Estimates, from a fitted model

# ML-estimated formation enthalpy per atom [eV/atom]; ML-estimated volume per atom [Å^3]
Ac₂NbBr₁₁ = -1.74 33.2
Th₉Re₃As₁₂P₇ = -1.05 21.1
C2/m Np1.03Ti1.97O6 = -3.43 12.31
CsUFe₃O₈ = -2.28 14.76
ZrPu = -0.14 24.0
PuTl2Ag2Se4 = -0.72 25.9
Rb₂KPuBr₆ = -2.01 38.9
U₄Si₃Rh₄ = -0.74 17.82
Np₂O₃ = -3.44 14.80
NpTe₁₂Pt₄ = -0.42 26.2
ThMn₃ = -0.14 17.81
CaPuO₃ = -3.47 14.34
SrPuO₃ = -3.45 15.48
C2/m U₁.₆₃Ti₁.₃₇O₆ = -3.54 12.74
AmSi2 = -0.62 18.61
Cs₃TbPa₃Cl₂₁ = -2.24 32.5